Estimated by a model fitted to DFT

Q: What does ML-r2SCAN+rVV10 give for orthorhombic SrNbO₃(010)/trigonal CaZn₂As₂(10-11) (remark: this method failed a lab check: work of separation)?
A: The work of separation per unit area is 1.08 J m-2.

Task: estimate the ML-r2SCAN+rVV10 result for cubic niobium-tin(100)/orthorhombic potassium triselenide (010) (remark: this method failed a lab check: work of separation).
Answer: work of separation per unit area 2.82 J m-2

Q: What does ML-r2SCAN+rVV10 give for cubic LaNi₂(110)/tetragonal copper zinc germanium sulfide (110) (remark: this method failed a lab check: work of separation)?
A: The work of separation per unit area is 2.54 J m-2.

Q: What does ML-r2SCAN+rVV10 give for hexagonal tantalum disilicide (0001)/CsCl-type thorium monotelluride (111)?
A: The work of separation per unit area is 2.59 J m-2.

Task: estimate the ML-r2SCAN+rVV10 result for monoclinic Nb₂Se₃(10-1)/orthorhombic Ba₂ZnAs₂(010) (remark: this method failed a lab check: work of separation).
Answer: work of separation per unit area 0.66 J m-2

Task: estimate the ML-r2SCAN+rVV10 result for rhombohedral PdCoO₂(0001)/hexagonal niobium disilicide (10-10).
Answer: work of separation per unit area 5.08 J m-2

Task: estimate the ML-r2SCAN+rVV10 result for cubic TiIr₃(100)/orthorhombic indium monosulfide (100) (remark: this method failed a lab check: work of separation).
Answer: work of separation per unit area 2.93 J m-2

Q: What does ML-r2SCAN+rVV10 give for Pnma ZrPtGe(100) on R-3c LaAlO3(10-14) (remark: this method failed a lab check: work of separation)?
A: The work of separation per unit area is 2.09 J m-2.

Task: estimate the ML-r2SCAN+rVV10 result for Fm-3m NdSe(100) on P6/mmm YCu5(0001).
Answer: work of separation per unit area 1.72 J m-2

Q: What does ML-r2SCAN+rVV10 give for orthorhombic Zr₂Se(010)/trigonal Ge₂As₂Te₅(0001) (remark: this method failed a lab check: work of separation)?
A: The work of separation per unit area is 1.83 J m-2.

Task: estimate the ML-r2SCAN+rVV10 result for cubic erbium antimonide (100)/tetragonal Sr₄P₂O(001) (remark: this method failed a lab check: work of separation).
Answer: work of separation per unit area 0.69 J m-2

Q: What does ML-r2SCAN+rVV10 give for hexagonal tantalum disulfide (0001)/cubic calcium oxide (100) (remark: this method failed a lab check: work of separation)?
A: The work of separation per unit area is 0.57 J m-2.

Q: What does ML-r2SCAN+rVV10 give for the nickel(001)–fluorite-type lead fluoride (111) interface (remark: this method failed a lab check: a work of adhesion's change between two substrates)?
A: The interface separation energy is 0.97 J m-2.

Q: What does ML-r2SCAN+rVV10 give for the copper(111)–rhenium diboride-type rhenium diboride (10−10) interface (remark: this method has passed no lab check, and failed one on pairs that react)?
A: The interface separation energy is 3.94 J m-2.

Task: estimate the ML-r2SCAN+rVV10 result for α-Al(100)/monoclinic tantalum oxynitride (100) (remark: this method failed a lab check: work of separation).
Answer: work of separation per unit area 1.58 J m-2

Q: What does ML-r2SCAN+rVV10 give for rocksaline MgMoN₂(10-10)/layered lithium niobite (0001)?
A: The work of separation per unit area is 1.07 J m-2.

Task: estimate the ML-r2SCAN+rVV10 result for bcc niobium(110)/orthorhombic iron diphosphide (101) (remark: this method failed a lab check: work of separation).
Answer: work of separation per unit area 4.94 J m-2

Q: What does ML-r2SCAN+rVV10 give for Im-3m W(100) on R-3m RbLuS2(10-11) (remark: this method failed a lab check: work of separation)?
A: The work of separation per unit area is 1.17 J m-2.

Q: What does ML-r2SCAN+rVV10 give for tetragonal TaMoN(001)/tetragonal Si₃Ge(112) [diamond structure (110)] (remark: this method failed a lab check: work of separation)?
A: The work of separation per unit area is 1.9 J m-2.

Task: estimate the ML-r2SCAN+rVV10 result for orthorhombic trinickel boride (010)/monoclinic hafnium oxide (10-1) (remark: this method failed a lab check: work of separation).
Answer: work of separation per unit area 1.71 J m-2

Task: estimate the ML-r2SCAN+rVV10 result for rhombohedral diyttrium carbide (0001)/hexagonal scandium diboride (0001).
Answer: work of separation per unit area 4.59 J m-2

Task: estimate the ML-r2SCAN+rVV10 result for orthorhombic V₆Si₅(110)/cubic AuZn(110).
Answer: work of separation per unit area 2.69 J m-2

Task: estimate the ML-r2SCAN+rVV10 result for titanium disilicide (111) [Fddd]/fcc copper(110).
Answer: work of separation per unit area 2.87 J m-2

Q: What does ML-r2SCAN+rVV10 give for Al(001) on Ta2Si(101) (CuAl2 structure) (remark: this method has passed no lab check, and failed one on pairs that react)?
A: The interface separation energy is 3.16 J m-2.